Estimates from a network trained on simulations for possibly hypothetical materials (not simulated directly).

With ML-r2SCAN+rVV10, we obtain for C24H32MgN4O6 in P-1 a mean electron mass of 9.0 m_e.

Calculations on ordered ZnSe0.5Te0.5 in P-4m2 with ML-r2SCAN+rVV10, without spin-orbit coupling, over all directions yield a mean electron mass of 0.129 m_e.

With ML-r2SCAN+rVV10, we obtain for CsAgOsCl6 in C2 a mean electron mass of 14.7 m_e.

Calculations on K2CeGeSe4 in P2/m with ML-r2SCAN+rVV10 yield a mean electron mass of 28 m_e.

With ML-r²SCAN, we obtain for GeTe7Se8O32 in P1 a mean electron mass of 2.52 m_e.

With ML-r2SCAN+rVV10, we obtain for Ge8H2Ag5N5O9 in P-1 a mean electron mass of 0.50 m_e.

Calculations on Ag2GaSbSe4 in Pmn21 with ML-r²SCAN yield a mean electron mass of 0.42 m_e.

With ML-r2SCAN+U, we obtain for SrNd2Co2Si3O12 in I41/acd a mean electron mass of 10.9 m_e.

Calculations on Ag2GeF6 in C2/m with ML-r2SCAN+U yield a mean electron mass of 0.51 m_e.

Calculations on Al2SnSe4 in I4/m with ML-r²SCAN yield a mean electron mass of 0.53 m_e.

Calculations on LiTaIrAl in F-43m with ML-r²SCAN yield a mean electron mass of 0.35 m_e.

With ML-HSE06 with spin-orbit coupling where it matters, over all directions, we obtain for In3AsP2 in P-1 a mean electron mass of 0.079 m_e.

Calculations on RaSr2MgSi2O8 in Pc with ML-HSE06 with spin-orbit coupling where it matters, over all directions yield a mean electron mass of 0.41 m_e.

Calculations on RbMnHgF6 in P312 with ML-r2SCAN+U yield a mean electron mass of 1.98 m_e.

Calculations on CsRb3Er2SiTe7 in P21/m with ML-r2SCAN+rVV10 yield a mean electron mass of 0.64 m_e.

Calculations on Rb2NaAl3F12 in Pca21 with ML-r²SCAN yield a mean electron mass of 0.56 m_e.